Surrogate-model predictions

ML-predicted HSE06 predicts that an interstitial vanadium atom next to substitutional Al in Si has a binding energy of the complex for Al_{Si} (q = -1) + vanadium_{i} (q = +1) -> (Al_{Si}-vanadium_{i}) (q = 0) (positive if bound) of 0.71 eV.
estimated HSE06 gives In on Al's site next to Zn on Al's site in 2H-AlN a binding energy for In_Al(0) + Zn_Al(+1) → In_Al–Zn_Al(+1) of 0.01 eV.
ML-HSE06 predicts that an extra Cu atom between lattice sites and Se occupying one O site side by side in α-quartz SiO2 has a complex binding energy with E_F at the valence band's top of -1.53 eV.
ML-estimated HSE06 predicts that a nearest-neighbor pair of an extra, interstitial Cl atom and O in place of one As atom in zinc-blende GaAs has a defect-pair binding energy for O_As(+1) + Cl_i(-1) → O_As–Cl_i(0) of 1.75 eV.
surrogate HSE06 gives Be on In's site next to a vacancy of O in bixbyite In2O3 (Ia-3) (remark: shallow levels aren't counted) a ε(+2/+1) − E_V of 0.52 eV.
ML-predicted r2SCAN predicts that interstitial Pt [0] in GaP (zinc-blende) has a migration enthalpy of 0.66 eV.
surrogate HSE06 predicts that a complex of a single Nb atom replacing Si and an extra Mn atom between lattice sites at nearest-neighbour separation in β-Si3N4 has a binding energy when E_F lies at the conduction band's bottom of 0.99 eV.
ML-HSE06 gives one Fe atom in an interstitial position directly beside substitutional Mg on the Ge site in α-quartz GeO2 (P3121) a complex binding energy with E_F at the conduction band's bottom of 0.72 eV.
ML-r2SCAN predicts that Al on the N site paired with a N vacancy in TaN (P-6m2) (WC-type) has a hopping barrier for long-range diffusion of 5.23 eV.
ML-HSE06 gives the nearest-neighbour pair of a single Mg atom replacing Cu and the C_i defect in Cu2O (Pn-3m) a fixed-charge binding energy for Mg_Cu(+1) + C_i(-1) → Mg_Cu–C_i(0) of 1.47 eV.
ML-predicted HSE06 gives the first-neighbour pair formed by an extra Cr atom between lattice sites and Nb on the Zr sublattice in monoclinic ZrO2 (P21/c) (remark: shallow levels aren't counted) a E(-1/-2) − E_VBM of 5.05 eV.
ML-predicted HSE06 gives Na on Hf's site next to Si on Hf's site in monoclinic HfO2 a binding energy (positive if they attract) (Fermi level at the host's own trapped hole's level) of 0.85 eV.